# A fitted model's guesses for materials that may not exist (not first-principles results)

C₈H₁₀Br₂MnN₄O₂ (C2/c, No. 15) / ML-r2SCAN+rVV10 / elastic constant (C12): 13 GPa
Mg₄In₇BiRu₄O₂₄ (P1̄, No. 2) / ML-r2SCAN / elastic constant (C12): 127 GPa
Lu₃Si (Cmcm, No. 63) / ML-r2SCAN / elastic constant (C12): 36 GPa
Mn₂Ge₃ (P3̄m1, No. 164) / ML-r2SCAN / elastic constant (C12): 45 GPa
La3Zr2Au2Si4 (Immm) / ML-r2SCAN / elastic constant (C12): 72 GPa
Dy₂O₂Se (I4/mmm, No. 139) / ML-r2SCAN / elastic constant (C12): 64 GPa
Tl₂CoBr₄ (Cmmm, No. 65) / ML-r2SCAN+U / elastic constant (C12): 13 GPa
ZrCu₂ (Fd3̄m, No. 227) / ML-r2SCAN / elastic constant (C12): 99 GPa
La2In3Ge3 (Pmmm) / ML-r2SCAN / elastic constant (C12): 45 GPa
Mg₆Pd₅Ni (Immm, No. 71) / ML-r2SCAN / elastic constant (C12): 93 GPa
Tl3NbS4 (Fdd2) / ML-r2SCAN+rVV10 / elastic constant (C12): 15 GPa
InHf₄C₃N₂ (R3̄m, No. 166) / ML-r2SCAN / elastic constant (C12): 119 GPa
Sr₂MgAu₃Sb₄ (P4̄m2, No. 115) / ML-r2SCAN+rVV10 / elastic constant (C12): 57 GPa
K₂RbCrF₆ (P4̄2m, No. 111) / ML-r2SCAN+U / elastic constant (C12): 22 GPa
BiH₃ (Cmc2₁, No. 36) / ML-r2SCAN / elastic constant (C12): 8 GPa
La₁₈Co₈Ge₁₄C₃ (I4/mmm, No. 139) / ML-r2SCAN / elastic constant (C12): 46 GPa
Ga₄As₃P (P4̄3m, No. 215) / ML-r2SCAN+rVV10 / elastic constant (C12): 53 GPa
Mg₅Tc₂ (I4/mmm, No. 139) / ML-r2SCAN / elastic constant (C12): 26 GPa
La₂Y₃Ga₁₅Se₁₂O₁₈ (P1̄, No. 2) / ML-r2SCAN / elastic constant (C12): 43 GPa
MgMn₄S₅ (I4̄, No. 82) / ML-r2SCAN+rVV10 / elastic constant (C12): 54 GPa
Tl3ZnIn2Ge2Pd8 (Pnma) / ML-r2SCAN / elastic constant (C12): 84 GPa
Y₄CuSe₇ (Cm, No. 8) / ML-r2SCAN / elastic constant (C12): 42 GPa
TcAu₂Tl₅ (P4/nmm, No. 129) / ML-r2SCAN / elastic constant (C12): 41 GPa
TaNi₆Ge₆ (P6₃mc, No. 186) / ML-r2SCAN / elastic constant (C12): 124 GPa